Estimated by a model fitted to DFT

According to estimated r²SCAN+rVV10, the cubic FeCo (110)/tetragonal CuGaSe2 (110) interface (remark: this method failed a lab check: work of separation) has a work of separation of 1.89 J/m². At the estimated r²SCAN+rVV10 level, the Mo (110)/BeAl2O4 (100) interface (remark: this method failed a lab check: a work of adhesion's change between two substrates) shows a work of separation of 1.91 J/m².